Approximate values from a learned model (not simulated directly):

* LiSmS₂ (I4₁/amd): ML-r2SCAN+rVV10 density 4.30 g/cm³
* MgZnCdTe₃ (Cc): ML-DFT-r2SCAN predicted least direct gap 1.97 eV